Estimated by a model fitted to DFT

Calculations on I at the O position complexed with W at the Y position in bixbyite yttrium sesquioxide with ML-predicted HSE06 yield a complex binding energy (I_{O} (q = -1) + W_{Y} (q = -2) ⇌ (I_{O}–W_{Y}) (q = -3), positive if bound) of 1.43 eV.

Calculations on Ga migration by the vacancy mechanism in GeO2 (space group P42/mnm) (rutile, on O's site, paired with a vacancy of O, charge -1) with ML-estimated r²SCAN yield a migration barrier of 3.83 eV.

With estimated HSE06, we obtain for Nb at the Zr position complexed with a Zr-site vacancy in zircon-type ZrSiO4 a complex binding energy (neutral defects, positive if bound) of 2.72 eV.

Calculations on K migration by the vacancy mechanism in La2O3 (space group P-3m1) (hexagonal, on La's site, paired with a vacancy of La, charge -5) with surrogate r²SCAN yield a migration barrier of 1.95 eV.

Calculations on Mo on Si's site next to a vacancy of Si in diamond cubic Si (space group Fd-3m) with ML-HSE06 (remark: shallow levels aren't counted) yield a (+1/0) thermodynamic transition level above the valence band edge of 0.28 eV.

Calculations on Ag at the Al position complexed with Sc at the Al position in theta-aluminum(III) oxide with surrogate HSE06 (remark: shallow levels aren't counted) yield a (+1/0) thermodynamic transition level above the valence band edge of 0.33 eV.

With ML-predicted HSE06, we obtain for N on S's site next to a vacancy of S in zinc-blende ZnS (space group F-43m) a complex binding energy (N_{S} (q = -1) + V_{S} (q = 0) ⇌ (N_{S}–V_{S}) (q = -1), positive if bound) of 0.25 eV.

With ML-estimated HSE06, we obtain for Mo at the Ti position complexed with Sb at the Ti position in rutile (titanium(IV) oxide) a complex binding energy (neutral defects, positive if bound) of -0.01 eV.

With estimated HSE06, we obtain for I at the O position complexed with the H interstitial in monoclinic hafnium(IV) oxide (space group #14) (remark: shallow levels aren't counted) a (+2/0) thermodynamic transition level above the valence band edge of 3.78 eV.

With ML-predicted HSE06, we obtain for Ga on Zn's site next to Ti on Zn's site in wurtzite ZnO (space group P63mc) a complex binding energy (Ga_{Zn} (q = +1) + Ti_{Zn} (q = +1) ⇌ (Ga_{Zn}–Ti_{Zn}) (q = +2), positive if bound) of -0.51 eV.

With surrogate HSE06, we obtain for the Mn interstitial complexed with the Na interstitial in zinc-blende SiGe (space group #216) (compositionally ordered alloy) (remark: shallow levels aren't counted) a (+2/+1) thermodynamic transition level above the valence band edge of 0.54 eV.

Calculations on Hf at the Zn position complexed with the Fe interstitial in InGaZnO4 (indium gallium zinc oxide) (space group #10) (compositionally ordered alloy) with surrogate HSE06 yield a complex binding energy (Hf_{Zn} (q = +2) + Fe_{i} (q = +3) ⇌ (Hf_{Zn}–Fe_{i}) (q = +5), positive if bound) of -1.67 eV.

Calculations on interstitial Cr next to interstitial Mn in CaF2 (space group Fm-3m) with ML-HSE06 yield a complex binding energy (Cr_{i} (q = +1) + Mn_{i} (q = +1) ⇌ (Cr_{i}–Mn_{i}) (q = +2), positive if bound) of 0.13 eV.

Calculations on a substitutional Sb impurity complexed with the Li interstitial in diamond-cubic germanium (space group #227) with surrogate HSE06 yield a complex binding energy (E_F at the VBM, positive if bound) of -0.3 eV.

With ML-r²SCAN, we obtain for diffusion of interstitial W in HfSiO4 (hafnium(IV) silicate) (space group #141) (zircon-type, q=+1) a migration barrier of 1.06 eV.

Calculations on Hf at the Cu position complexed with Mg at the Cu position in Cu2O (red copper oxide) (space group #224) with surrogate HSE06 yield a complex binding energy (Hf_{Cu} (q = +1) + Mg_{Cu} (q = +1) ⇌ (Hf_{Cu}–Mg_{Cu}) (q = +2), positive if bound) of -0.21 eV.

With ML-estimated HSE06, we obtain for Be at the Si position complexed with Sc at the C position in beta-carborundum a complex binding energy (Be_{Si} (q = -1) + Sc_{C} (q = 0) ⇌ (Be_{Si}–Sc_{C}) (q = -1), positive if bound) of 2.82 eV.

Calculations on Al at the Zr position complexed with Li at the Hf position in HfZrO4 (hafnium zirconate) (space group #7) (compositionally ordered alloy) with ML-estimated HSE06 yield a complex binding energy (Fermi level at the host's own trapped hole's level, positive if bound) of 0.85 eV.

Calculations on Re at the W position complexed with the N interstitial in 2H-tungsten(IV) selenide with ML-HSE06 yield a complex binding energy (E_F at the CBM, positive if bound) of 0.5 eV.

Calculations on Fe at the Zr position complexed with the N interstitial in baddeleyite (zirconium(IV) oxide) with ML-predicted HSE06 yield a complex binding energy (Fe_{Zr} (q = 0) + N_{i} (q = +2) ⇌ (Fe_{Zr}–N_{i}) (q = +2), positive if bound) of 1.12 eV.

With ML-estimated HSE06, we obtain for the Be interstitial complexed with a native O interstitial in monoclinic gallium sesquioxide a complex binding energy (neutral defects, positive if bound) of 4.4 eV.

With surrogate r²SCAN, we obtain for diffusion of interstitial La in YOF (yttrium oxide fluoride) (space group #166) (rhombohedral, q=+3) a migration barrier of 2.38 eV.

With estimated HSE06, we obtain for vacancy-assisted diffusion of substitutional Ga on Al sites in AlAs (aluminium arsenide) (space group #216) (zinc-blende, q=-3) a migration barrier of 1.96 eV.

With estimated HSE06, we obtain for As migration by the interstitial mechanism in C (space group Fd-3m) (diamond-cubic, charge -1) a migration barrier of 5.13 eV.

Calculations on Se migration by the interstitial mechanism in GaP (space group F-43m) (zinc-blende, charge +2) with surrogate r²SCAN yield a migration barrier of 1.37 eV.

Calculations on Br on N's site next to Ge on Ga's site in wurtzite GaN (space group P63mc) with estimated HSE06 yield a complex binding energy (Br_{N} (q = +2) + Ge_{Ga} (q = +1) ⇌ (Br_{N}–Ge_{Ga}) (q = +3), positive if bound) of -1.26 eV.

With ML-estimated HSE06, we obtain for the C interstitial complexed with the Co interstitial in cassiterite (tin(IV) oxide) a complex binding energy (neutral defects, positive if bound) of 1.12 eV.

With ML-predicted HSE06, we obtain for diffusion of interstitial Te in MoS2 (moly disulfide) (space group #194) (bulk 2H, q=0) a migration barrier of 0.93 eV.

With ML-estimated HSE06, we obtain for Ga at the O position complexed with the Co interstitial in rock-salt magnesium monoxide a complex binding energy (Ga_{O} (q = -1) + Co_{i} (q = +1) ⇌ (Ga_{O}–Co_{i}) (q = 0), positive if bound) of 1.38 eV.

With ML-estimated HSE06, we obtain for diffusion of interstitial Zr in Si3N4 (trisilicon tetranitride) (space group #176) (β-phase, q=0) a migration barrier of 0.57 eV.

With ML-HSE06, we obtain for Si on In's site next to Zr on In's site in zinc-blende InP (space group F-43m) a complex binding energy (Si_{In} (q = +1) + Zr_{In} (q = +1) ⇌ (Si_{In}–Zr_{In}) (q = +2), positive if bound) of -0.28 eV.

Calculations on Ga at the N position complexed with In at the Al position in 2H-aluminium nitride with ML-estimated HSE06 yield a complex binding energy (Ga_{N} (q = +2) + In_{Al} (q = 0) ⇌ (Ga_{N}–In_{Al}) (q = +2), positive if bound) of 0.46 eV.